Approximate values from a learned model:

ML-HSE06 + spin-orbit coupling gives the Zn₀.₆₈₇₅Mg₀.₃₁₂₅O/Ga₀.₈₁₂₅In₀.₁₈₇₅N heterojunction grown on GaN(0001) (remark: this method failed a lab check) an electron barrier from the first layer into the second of -0.61 eV.
ML-HSE06 + spin-orbit coupling predicts that Si0.9375Ge0.0625/MgS0.875Te0.125 on Si(001) (remark: this method failed a lab check) has an electron barrier from the first layer into the second of 0.48 eV.
ML-HSE06 + spin-orbit coupling predicts that the AlAs₀.₁₈₇₅P₀.₁₈₇₅Sb₀.₆₂₅/Al₀.₁₂₅Ga₀.₈₇₅As₀.₆₂₅Sb₀.₃₇₅ heterojunction grown on In₀.₃₅Ga₀.₆₅As(001) (remark: this method failed a lab check) has an electron barrier from the first layer into the second of -0.14 eV.
ML-HSE06 + spin-orbit coupling gives In0.8125Al0.1875P/In0.25Al0.75As on GaAs0.5625Sb0.4375(110) (remark: this method failed a lab check) an electron barrier from the first layer into the second of 0.32 eV.
ML-HSE06 + spin-orbit coupling gives Al0.1875Ga0.8125As0.75P0.25/GaAs0.8125P0.1875 on In0.625Al0.375P(001) (remark: this method failed a lab check) an electron barrier from the first layer into the second of -0.16 eV.
ML-HSE06 + spin-orbit coupling gives the In₀.₆₈₇₅Ga₀.₃₁₂₅As₀.₃₇₅P₀.₆₂₅/InAs heterojunction grown on GaAs(001) (remark: this method failed a lab check) an electron barrier from the first layer into the second of -0.41 eV.
ML-HSE06 + spin-orbit coupling gives the Cd₀.₉₃₇₅Zn₀.₀₆₂₅Se/Mg₀.₈₇₅Zn₀.₁₂₅Se heterojunction grown on InP(001) (remark: this method failed a lab check) an electron barrier from the first layer into the second of 1.16 eV.
ML-HSE06 + spin-orbit coupling predicts that the Ga₀.₄₃₇₅In₀.₅₆₂₅As/Ga₀.₈₁₂₅In₀.₁₈₇₅As heterojunction grown on In₀.₈₇₅Al₀.₁₂₅As(001) (remark: this method failed a lab check) has an electron barrier from the first layer into the second of 0.08 eV.
ML-HSE06 + spin-orbit coupling gives the Ga₀.₃₇₅Al₀.₆₂₅N/Mg₀.₃₁₂₅Cd₀.₁₂₅Zn₀.₅₆₂₅O heterojunction grown on GaN(0001) (remark: this method failed a lab check) an electron barrier from the first layer into the second of -1.06 eV.
ML-HSE06 + spin-orbit coupling gives ZnO/Al0.5625Ga0.4375N on GaN(10−10) (remark: this method failed a lab check) an electron barrier from the first layer into the second of 0.94 eV.
ML-HSE06 + spin-orbit coupling predicts that the Ga₀.₁₂₅Al₀.₈₇₅As/In₀.₁₈₇₅Ga₀.₈₁₂₅As₀.₅₆₂₅P₀.₄₃₇₅ heterojunction grown on GaAs(001) (remark: this method failed a lab check) has an electron barrier from the first layer into the second of -0.11 eV.
ML-HSE06 + spin-orbit coupling predicts that the InSb₀.₁₂₅As₀.₈₇₅/ZnTe₀.₈₇₅S₀.₁₂₅ heterojunction grown on GaSb(001) (remark: this method failed a lab check) has an electron barrier from the first layer into the second of 1.35 eV.
ML-HSE06 + spin-orbit coupling gives the GaAs/InAs heterojunction grown on GaAs(001) (remark: this method failed a lab check) an electron barrier from the first layer into the second of -0.59 eV.
ML-HSE06 + spin-orbit coupling predicts that the Ge₀.₃₁₂₅Si₀.₆₈₇₅/In₀.₅₆₂₅Ga₀.₄₃₇₅As₀.₃₁₂₅P₀.₆₈₇₅ heterojunction grown on Si(001) (remark: this method failed a lab check) has an electron barrier from the first layer into the second of 0.15 eV.
ML-HSE06 + spin-orbit coupling gives the AlP₀.₈₇₅As₀.₁₂₅/GaAs heterojunction grown on GaAs(110) (remark: this method failed a lab check) an electron barrier from the first layer into the second of 0.18 eV.
ML-HSE06 + spin-orbit coupling predicts that the GaP₀.₀₆₂₅As₀.₉₃₇₅/In₀.₄₃₇₅Al₀.₃₁₂₅Ga₀.₂₅P heterojunction grown on Ge(110) (remark: this method failed a lab check) has an electron barrier from the first layer into the second of 0.21 eV.
ML-HSE06 + spin-orbit coupling gives the ZnSe/AlP₀.₈₇₅As₀.₁₂₅ heterojunction grown on AlP(110) (remark: this method failed a lab check) an electron barrier from the first layer into the second of -0.31 eV.
ML-HSE06 + spin-orbit coupling gives InAs/In0.6875Al0.3125Sb on In0.25Al0.75Sb(001) (remark: this method failed a lab check) an electron barrier from the first layer into the second of 1.11 eV.
ML-HSE06 + spin-orbit coupling predicts that the Ge₀.₁₅₆₂₅Si₀.₈₄₃₇₅/Sn₀.₀₆₂₅Ge₀.₉₃₇₅ heterojunction grown on Ge(110) (remark: this method failed a lab check) has an electron barrier from the first layer into the second of 0.29 eV.
ML-HSE06 + spin-orbit coupling gives the Ge₀.₅Si₀.₅/Ge₀.₄₀₆₂₅Si₀.₅₉₃₇₅ heterojunction grown on Si₀.₅Ge₀.₅(001) (remark: this method failed a lab check) an electron barrier from the first layer into the second of -0.09 eV.
ML-HSE06 + spin-orbit coupling gives the GaSb₀.₅As₀.₅/Hg₀.₂₅Mg₀.₇₅S₀.₇₅Te₀.₂₅ heterojunction grown on InP(001) (remark: this method failed a lab check) an electron barrier from the first layer into the second of -0.08 eV.
ML-HSE06 + spin-orbit coupling gives the In₀.₇₅Ga₀.₂₅As₀.₃₁₂₅P₀.₆₈₇₅/Ga₀.₅₆₂₅Al₀.₄₃₇₅As heterojunction grown on AlP(001) (remark: this method failed a lab check) an electron barrier from the first layer into the second of 0.36 eV.
ML-HSE06 + spin-orbit coupling predicts that the Zn₀.₆₈₇₅Mg₀.₃₁₂₅S₀.₁₈₇₅Se₀.₈₁₂₅/Ge₀.₉₆₈₇₅Si₀.₀₃₁₂₅ heterojunction grown on GaAs(001) (remark: this method failed a lab check) has an electron barrier from the first layer into the second of -0.12 eV.
ML-HSE06 + spin-orbit coupling gives In0.75Al0.25P0.9375Sb0.0625/In0.25Al0.75As0.75Sb0.25 on InP(001) (remark: this method failed a lab check) an electron barrier from the first layer into the second of 0.35 eV.
ML-HSE06 + spin-orbit coupling gives the Ga₀.₄₃₇₅Al₀.₅₆₂₅Sb/Zn₀.₄₃₇₅Cd₀.₃₁₂₅Mg₀.₂₅Se heterojunction grown on InP(001) (remark: this method failed a lab check) an electron barrier from the first layer into the second of -0.57 eV.
ML-HSE06 + spin-orbit coupling gives the Mg₀.₈₇₅Hg₀.₁₂₅Se/Al₀.₆₂₅Ga₀.₃₇₅As₀.₈₇₅P₀.₁₂₅ heterojunction grown on InP(001) (remark: this method failed a lab check) an electron barrier from the first layer into the second of 0.17 eV.
ML-HSE06 + spin-orbit coupling gives the Al₀.₀₆₂₅Ga₀.₉₃₇₅P₀.₆₈₇₅Sb₀.₃₁₂₅/ZnSe heterojunction grown on GaAs(110) (remark: this method failed a lab check) an electron barrier from the first layer into the second of -0.25 eV.
ML-HSE06 + spin-orbit coupling predicts that the Ga₀.₅₆₂₅In₀.₄₃₇₅P/In₀.₁₂₅Al₀.₂₅Ga₀.₆₂₅As₀.₃₁₂₅P₀.₆₈₇₅ heterojunction grown on GaAs(001) (remark: this method failed a lab check) has an electron barrier from the first layer into the second of 0.02 eV.
ML-HSE06 + spin-orbit coupling gives the GaSb₀.₅As₀.₅/GaSb₀.₇₅P₀.₂₅ heterojunction grown on InP(001) (remark: this method failed a lab check) an electron barrier from the first layer into the second of 0.26 eV.
ML-HSE06 + spin-orbit coupling gives the Al₀.₄₃₇₅Ga₀.₅₆₂₅As₀.₉₃₇₅Sb₀.₀₆₂₅/AlSb₀.₅₆₂₅P₀.₄₃₇₅ heterojunction grown on GaAs(110) (remark: this method failed a lab check) an electron barrier from the first layer into the second of -0.49 eV.
ML-HSE06 + spin-orbit coupling gives the In₀.₁₂₅Ga₀.₈₇₅As₀.₀₆₂₅Sb₀.₉₃₇₅/Hg₀.₃₇₅Zn₀.₆₂₅Se₀.₆₂₅Te₀.₃₇₅ heterojunction grown on AlSb(001) (remark: this method failed a lab check) an electron barrier from the first layer into the second of -0.32 eV.
ML-HSE06 + spin-orbit coupling gives the In₀.₂₅Al₀.₅₆₂₅Ga₀.₁₈₇₅As/GaP₀.₃₁₂₅As₀.₆₈₇₅ heterojunction grown on GaAs(001) (remark: this method failed a lab check) an electron barrier from the first layer into the second of -0.09 eV.